Approximate values from a learned model.

Compound & Symmetry & System & Functional & Change in net spin moment caused by a single vacancy [Bohr magnetons] \\
\hline
UFe2MnCa6O14 & P4 & neutral V_O defect & ML-r2SCAN+U & 1.057 \\
Zr6B2N & P42/mnm & neutral V_N defect & ML-DFT (r2SCAN) & -0.001 \\
ZrHf5N6 & P63/mcm & neutral V_N defect & ML-DFT (r2SCAN) & -0.003 \\
Pt3Pd2La & Cmcm & neutral V_Pt defect & ML-DFT (r2SCAN) & -0.001 \\
In7Ni3 & C2/m & neutral V_Ni defect & ML-DFT (r2SCAN) & 0.003 \\
kesterite-type CCdTS & - & neutral V_S defect & ML-DFT (r2SCAN) & 0.000 \\
MgAg2GeTe4 & I-42m & neutral V_Ag defect & ML-r2SCAN+rVV10 & 0.000 \\
Heusler VFe2Si & - & neutral Vac_Fe defect & ML-DFT (r2SCAN) & 2.025 \\
WFe2ZnSr6O14 & Cm & neutral V_O defect & ML-r2SCAN+U & 2.009 \\
Pt4Fe3 & I4/mmm & neutral V_Pt defect & ML-DFT (r2SCAN) & -0.048 \\
Zn3Sn2Sr3 & Cmcm & neutral V_Zn defect & ML-DFT-PBEsol & 0.000 \\
Sn13Cu2Pd11Gd13 & R3 & neutral V_Gd defect & ML-DFT (r2SCAN) & 2.226 \\
InTi4PN2 & P-6m2 & neutral V_N defect & ML-DFT (r2SCAN) & 0.001 \\
Ac3B3Au2O12 & P-1 & neutral V_O defect & ML-DFT (r2SCAN) & -0.004 \\
ReTi4N2 & I4/mmm & neutral V_N defect & ML-DFT (r2SCAN) & 0.003 \\
LuRh2B2N & I4/mmm & neutral N vacancy & ML-DFT (r2SCAN) & -0.003 \\